Learned estimates of DFT results for materials that may not exist (not calculations)

Q: What does ML-DFT-HSE06 give for MnGa2Se4 [P-42m]?
A: The high-frequency dielectric constant is 6.38.

Q: What does ML-r2SCAN+rVV10 give for NaSbTe2 [P-3m1] (remark: without LO-TO splitting)?
A: The highest optical phonon frequency at Γ is 173 cm^-1.

Q: What does ML-DFT-r2SCAN give for W2Ga3Cd [Fmmm]?
A: The unscreened plasma frequency is 3.77 eV.

Task: estimate the ML-r2SCAN with HSE06 band edges result for a B(Nb) center in KRbNb2B4O12 [P3] (at the defect's most favorable μ limit) (remark: further charges may be stable).
Answer: ΔHf (EF = E_VBM + Eg/2) 2.44 eV

Task: estimate the ML-HSE06+SOC result for GaAs0.5625P0.3125Sb0.125/In0.3125Al0.6875P on InP(001) (remark: this method failed a lab check).
Answer: conduction band step from GaAs0.5625P0.3125Sb0.125 to In0.3125Al0.6875P 0.15 eV

Task: estimate the ML-optB86b-vdW result for YNbTe [P4/nmm].
Answer: predicted band gap Eg 0.00 eV

Task: estimate the ML-r2SCAN+rVV10 result for B16H28N2NiO10S4 [P-1].
Answer: hole eff. mass 12.3 mₑ

Q: What does ML-r2SCAN+rVV10 with HSE06 band edges give for a V(F) center in Ba(PF6)2 [P1] (remark: further charges may be stable)?
A: The (1+/0) charge transition level above the VBM is 5.44 eV.

Task: estimate the ML-r2SCAN+U result for Fe2Ni3P5IrO21 [R3].
Answer: predicted band gap Eg 0.19 eV

Task: estimate the ML-DFT-r2SCAN result for indium gallium aluminum oxide glass (In0.58Ga0.24Al0.18O1.5) (remark: a learned potential made the glass).
Answer: static dielectric constant ε0 13.7

Q: What does ML-r2SCAN+rVV10 give for CaMg2Sb2(0001)/Ta3N5(110) (remark: this method failed a lab check)?
A: The ideal work of separation (W_sep) is 1.08 J/m2.

Q: What does ML-DFT-r2SCAN give for a dilute solid solution of bismuth in Ir [Fm-3m]?
A: The enthalpy of dissolution of the solute from its elemental form is 2.98 eV.

Task: estimate the ML-DFT-r2SCAN result for Li in contact with GaAs(001).
Answer: interfacial energy σ -2.67 J/m2

Q: What does ML-HSE06+SOC give for the InAs/In0.875Ga0.125As0.625P0.375 heterojunction on a (001) InP0.75Sb0.25 substrate (remark: this method failed a lab check)?
A: The valence band step from In0.875Ga0.125As0.625P0.375 to InAs is 0.11 eV.

Q: What does ML-DFT-r2SCAN give for Ca2P15O32 [R-3]?
A: The unscreened plasma frequency is 0.64 eV.

Q: What does ML-DFT-r2SCAN give for Ti12PdIn3 [P4/mmm]?
A: The elastic shear modulus is 54 GPa.

Q: What does ML-DFT-r2SCAN give for the (001) surface of Al3Ir4 [I4/mmm]?
A: The γ_surf is 2.09 J/m2.

Task: estimate the ML-r2SCAN with HSE06 band edges result for ZrW2 on GaN(10-10) (remark: this method failed a lab check).
Answer: ΦBn 0.73 eV

Task: estimate the ML-r2SCAN+rVV10 result for amorphous Fe52Pb48 oxide (remark: a learned potential made the glass).
Answer: elastic modulus 41.7 GPa

Task: estimate the ML-r2SCAN with HSE06 band edges result for O vacancy in NaAuO2 [P21/c] (remark: further charges may be stable).
Answer: (0/1−) charge transition level above the VBM 2.37 eV

Task: estimate the ML-HSE06+SOC result for the ZnO/In0.375Al0.5Ga0.125N heterojunction on a (10−10) Al0.5625Ga0.4375N substrate (remark: this method failed a lab check).
Answer: conduction band step from ZnO to In0.375Al0.5Ga0.125N -0.14 eV

Task: estimate the ML-DFT-r2SCAN result for HfNbN [I4/mmm].
Answer: K0 227 GPa

Q: What does ML-DFT-HSE06 give for the (012) surface of Eu2TiO5 [Cmcm] (from the bulk band edges)?
A: The ionization energy is 6.56 eV.

Task: estimate the ML-PBEsol+U result for ZnF2 [P21/c].
Answer: high-frequency dielectric constant 2.52